Approximate values from a learned model for known or invented materials

According to ML-r2SCAN meta-GGA, triclinic Lu2BiSc(BO3)4 (space group P1) (T/K = 300) has a κ_lat without phonon-isotope scattering of 2.9 W/m·K. At the ML-r2SCAN meta-GGA level, rhombohedral Rb2LiPO4 (space group R-3) (temperature: 300) shows a lattice contribution to the thermal conductivity at room temperature (directional average, single isotope per element, r2SCAN + BTE) of 0.9 W/m·K. At the ML-r2SCAN+rVV10 level, monoclinic BaLuZrAgTe5 (space group C2/m) (temperature: 300) shows a lattice contribution to the thermal conductivity at room temperature (directional average, single isotope per element, r2SCAN + BTE) of 0.8 W/m·K. According to ML-r2SCAN+U+rVV10, Cr2Fe5Br2O10 (space group Pm-3m) (at 300 K) has a κ_lat without phonon-isotope scattering of 9 W/m·K. According to ML-r2SCAN meta-GGA, monoclinic CaMgF4 (space group P2/c) (temperature: 300) has a lattice contribution to the thermal conductivity at room temperature (directional average, single isotope per element, r2SCAN + BTE) of 4 W/m·K. At the ML-r2SCAN+rVV10 level, rhombohedral Mg4TeSe3 (space group R32) (T/K = 300) shows a κ_lat without phonon-isotope scattering of 4 W/m·K. According to ML-r2SCAN meta-GGA, tetragonal MgCuF4 (space group I4/mcm) (T/K = 300) has a κ_lat without phonon-isotope scattering of 6 W/m·K. At the ML-r2SCAN+rVV10 level, tetragonal FrLiCdS2 (space group I-4m2) shows a lattice contribution to the thermal conductivity at room temperature (directional average, single isotope per element, r2SCAN + BTE) of 1.6 W/m·K. According to ML-r2SCAN meta-GGA, rhombohedral Ba3Pd2Pb2O13 (space group R3m) (T/K = 300) has a κ_lat without phonon-isotope scattering of 1.8 W/m·K. At the ML-r2SCAN+rVV10 level, monoclinic In3AlTi2Se10 (space group Cm) (T/K = 300) shows a κ_lat without phonon-isotope scattering of 1.5 W/m·K. According to ML-r2SCAN meta-GGA, SrCuO2 (space group Cmcm) (at 300 K) has a κ_lat without phonon-isotope scattering of 8 W/m·K. According to ML-r2SCAN meta-GGA, orthorhombic MgPNS2 (space group Pna2_1) has a lattice contribution to the thermal conductivity at room temperature (directional average, single isotope per element, r2SCAN + BTE) of 6 W/m·K. At the ML-r2SCAN meta-GGA level, monoclinic Si2As2O7 (space group C2) (temperature: 300) shows a lattice contribution to the thermal conductivity at room temperature (directional average, single isotope per element, r2SCAN + BTE) of 2.6 W/m·K. According to ML-r2SCAN meta-GGA, tetragonal CsSc4Bi3S2O17 (space group P4/ncc) (T/K = 300) has a κ_lat without phonon-isotope scattering of 1.8 W/m·K. At the ML-r2SCAN+rVV10 level, Ba3TeSe2 (space group P-3m1) (at 300 K) shows a κ_lat without phonon-isotope scattering of 5 W/m·K. According to ML-r2SCAN meta-GGA, triclinic SrAg2RuF8 (space group P1) (T/K = 300) has a κ_lat without phonon-isotope scattering of 0.7 W/m·K.